Estimates for ideal, clean interfaces

a film of Fm-3m CoSi<sub>2</sub>(111) on P4<sub>2</sub>/mnm MnF<sub>2</sub>(101) was studied in ML-r²SCAN+rVV10 (remark: this method failed a lab check: work of separation), where its work of separation equals 0.89 J/m².

Within ML-r²SCAN+rVV10, a film of P6<sub>3</sub>/mmc Ti<sub>2</sub>AlN(0001) on Pnma HfSi(210) is found to have a work of separation of 3.9 J/m².

a film of Pm-3m TaIr<sub>3</sub>(110) on Pbam Y<sub>4</sub>C<sub>5</sub>(010) was studied in ML-r²SCAN+rVV10, where its work of separation equals 4.26 J/m².

Within ML-r²SCAN+rVV10, Fd-3m ZrW2(110) on I-42m NiSi3P4(102) (remark: this method failed a lab check: work of separation) is found to have a work of separation of 4.11 J/m².

Within ML-r²SCAN+rVV10, a film of Pm-3m NiAl(110) on R-3m LaSb<sub>5</sub>O<sub>12</sub>(10-14) (remark: this method failed a lab check: work of separation) is found to have a work of separation of 2.15 J/m².

Within ML-r²SCAN+rVV10, a film of Pm-3m TbHg(100) on P6<sub>3</sub>/mmc Nd(0001) is found to have a work of separation of 2.26 J/m².

Within ML-r²SCAN+rVV10, F-43m NiMnSb(111) on P63/mmc K3P(10-10) (remark: this method failed a lab check: work of separation) is found to have a work of separation of 0.87 J/m².

Within ML-r²SCAN+rVV10, a film of Immm V<sub>3</sub>B<sub>4</sub>(112) on P4<sub>1</sub>2<sub>1</sub>2 Ti<sub>5</sub>Si<sub>4</sub>(100) is found to have a work of separation of 3.93 J/m².

Within ML-r²SCAN+rVV10, a film of Fm-3m SrSe(100) on I4<sub>1</sub>/amd GdVO<sub>4</sub>(110) is found to have a work of separation of 0.59 J/m².

a film of Pm-3m HfRu(111) on Fm-3m Pt(100) was studied in ML-r²SCAN+rVV10, where its work of separation equals 5.49 J/m².

Within ML-r²SCAN+rVV10, a film of Fm-3m Pb(110) on Pnma MoO<sub>3</sub>(100) (remark: this method failed a lab check: work of separation) is found to have a work of separation of 0.58 J/m².

Within ML-r²SCAN+rVV10, a film of Fm-3m Rh(100) on Pnma CsPbBr<sub>3</sub>(010) (remark: this method failed a lab check: work of separation) is found to have a work of separation of 1.28 J/m².

a film of Pm-3m ZrRu(111) on I-42m Cu<sub>2</sub>ZnGeSe<sub>4</sub>(001) was studied in ML-r²SCAN+rVV10 (remark: this method failed a lab check: work of separation), where its work of separation equals 2.61 J/m².

a film of Pm-3m Ti<sub>3</sub>AlC(110) on Cmcm ZrSi(001) was studied in ML-r²SCAN+rVV10, where its work of separation equals 3.4 J/m².

a film of Fm-3m Co<sub>2</sub>FeSi(100) on Fm-3m NaCl(100) was studied in ML-r²SCAN+rVV10 (remark: this method failed a lab check: work of separation), where its work of separation equals 1.01 J/m².

Within ML-r²SCAN+rVV10, a film of Fm-3m Ni(110) on Pnma YCuS<sub>2</sub>(100) (remark: this method failed a lab check: work of separation) is found to have a work of separation of 1.73 J/m².

Within ML-r²SCAN+rVV10, the Rh(111)/N-ended Ta<sub>2</sub>N(11−21) interface (remark: this method has passed no lab check, and failed one on pairs that react) is found to have a work of separation of 3.52 J/m².

a film of P4/mmm MnGa(001) on Pm-3m CoGa(110) was studied in ML-r²SCAN+rVV10, where its work of separation equals 3.69 J/m².

Within ML-r²SCAN+rVV10, Pm-3m TmAu(100) on P6/mmm FeSn(10-10) is found to have a work of separation of 2.85 J/m².

Pm-3m LaAlO3(110) on P2/c ScTaO4(010) was studied in ML-r²SCAN+rVV10, where its work of separation equals 1.91 J/m².

Pm-3m HoMg(110) on Fm-3m NbN(100) was studied in ML-r²SCAN+rVV10, where its work of separation equals 2.57 J/m².

a film of R-3 CaSnO<sub>3</sub>(0001) on R-3 ZnPtF<sub>6</sub>(01-12) was studied in ML-r²SCAN+rVV10, where its work of separation equals 0.68 J/m².

Within ML-r²SCAN+rVV10, a film of I-42d AgAlSe<sub>2</sub>(110) on R-3m YOF(0001) is found to have a work of separation of 0.51 J/m².

a film of Pm-3m LuMg(100) on Cmc2<sub>1</sub> Cs<sub>2</sub>Se<sub>3</sub>(010) was studied in ML-r²SCAN+rVV10 (remark: this method failed a lab check: work of separation), where its work of separation equals 2.36 J/m².